Pt3Pb in contact with Si(001), with interfacial Ir by ML-r2SCAN with HSE06 band edges (remark: this method failed a lab check) => Schottky barrier height for electrons 0.70 eV
rhombohedral Mo4P3Te2 (space group R-3m), V(Mo)⁰ center, Mo-rich conditions by ML-DFT (r2SCAN) => defect formation energy 1.99 eV
a-Al0.43Si0.41Zr0.16O0.7N0.73 by ML-DFT (r2SCAN) (remark: a learned potential made the glass) => low-frequency dielectric constant 11.0
tetragonal MgAg2In3 (space group P-4m2) by ML-DFT (r2SCAN) => enthalpy of formation -0.07 eV atom⁻¹
monoclinic SrCuScSe3 (space group P2_1/m), Zr(Sc) center, at the allowed chemical potentials that minimize its formation energy by ML-r2SCAN+rVV10 with HSE06 band edges (remark: further charges may be stable) => ΔHf (EF = E_VBM + Eg/2) 0.28 eV
Fd-3m LaRu2(100) on Pmn21 Ag3PS4(010) by ML-r2SCAN+rVV10 (remark: this method failed a lab check) => work of interfacial separation 2.66 J m-2
trigonal Ca2Al2InGe2As7 (space group P3m1), 300 K by ML-r2SCAN+rVV10 => lattice thermal conductivity without isotope scattering 5.1 W/m-K
cubic CdS(100)/Cu2O(110) heterojunction, fit 2 by ML-r2SCAN+rVV10 with HSE06 band edges => barrier height for holes going from CdS to Cu2O -1.00 eV